# ML estimates for materials that may not exist

stack of two PbO monolayers by ML-r2SCAN+rVV10 (remark: this method failed a lab check) => interfacial work of separation 0.352 J m⁻²
bilayer CuCN2H3 by ML-r2SCAN+rVV10 (remark: this method failed a lab check) => interfacial work of separation 0.352 J m⁻²
bilayer phosphorus (group 64) by ML-r2SCAN+rVV10 (remark: this method failed a lab check) => interfacial work of separation 0.374 J m⁻²
stack of two Sb$_2$NaO$_3$ monolayers by ML-r2SCAN+rVV10 (remark: this method failed a lab check) => interfacial work of separation 0.327 J m⁻²
stack of two Nb$_2$PdS$_6$ monolayers by ML-r2SCAN+rVV10 (remark: this method failed a lab check) => interfacial work of separation 0.350 J m⁻²
bilayer TaSe2 (group 160) by ML-r2SCAN+rVV10 (remark: this method failed a lab check) => interfacial work of separation 0.359 J m⁻²
stack of two O$_2$Se monolayers by ML-r2SCAN+rVV10 (remark: this method failed a lab check) => interfacial work of separation 0.334 J m⁻²
bilayer MnOsS4 by ML-r2SCAN+rVV10 (remark: this method failed a lab check) => interfacial work of separation 0.372 J m⁻²
stack of two TaS$_4$Br monolayers by ML-r2SCAN+rVV10 (remark: this method failed a lab check) => interfacial work of separation 0.254 J m⁻²
stack of two VLiSb$_2$Se$_6$ monolayers by ML-r2SCAN+rVV10 (remark: this method failed a lab check) => interfacial work of separation 0.313 J m⁻²
stack of two GaGeTe monolayers by ML-r2SCAN+rVV10 (remark: this method failed a lab check) => interfacial work of separation 0.251 J m⁻²
stack of two La$_2$PBr$_2$ monolayers by ML-r2SCAN+rVV10 (remark: this method failed a lab check) => interfacial work of separation 0.203 J m⁻²
stack of two ScBr$_2$ monolayers by ML-r2SCAN+rVV10 (remark: this method failed a lab check) => interfacial work of separation 0.199 J m⁻²
bilayer MgAl2Se4 by ML-r2SCAN+rVV10 (remark: this method failed a lab check) => interfacial work of separation 0.234 J m⁻²
stack of two LuTe$_3$ monolayers by ML-r2SCAN+rVV10 (remark: this method failed a lab check) => interfacial work of separation 0.391 J m⁻²
stack of two CdCl$_2$ monolayers by ML-r2SCAN+rVV10 (remark: this method failed a lab check) => interfacial work of separation 0.181 J m⁻²